tetragonal Ir₂TaB₂ (space group I4/mmm) was studied in ML-PBEsol + spin-orbit coupling, where its resistivity ρ at 300 K equals 21.5 μΩ·cm.

trigonal Sc₃Ta₄Fe₂Ge₃Te₁₅ (space group P3m1) was studied in ML-r²SCAN, where its resistivity ρ at 300 K equals 157 μΩ·cm.

Within ML-r²SCAN, rhombohedral Y₂Zn₁₆In (space group R3m) is found to have a resistivity ρ at 300 K of 17.1 μΩ·cm.

Cs2C14As3 (space group P-1) was studied in ML-GGA-PBEsol, where its resistivity ρ at 300 K equals 13.3 μΩ·cm.